{"formula": "monoclinic Hf3Pd3O10Se2", "sg": "Pc, No. 7", "xc": "ML-HSE06", "predicted minimum vertical gap between the valence and conduction bands [eV]": 1.80}